ML-DD-RSH-CAM predicts that the point defect Cl(O) in Li6ErLu3O9 in P2_1/c (remark: further charges may be stable; 4f levels left out) has a transition level above valence band (0/-1) of 7.04 eV.
ML-HSE predicts that the point defect Fe(Mg) in Be3Mg2SeS4 in I-4m2 (remark: further charges may be stable) has a transition level above valence band (0/-1) of 3.36 eV.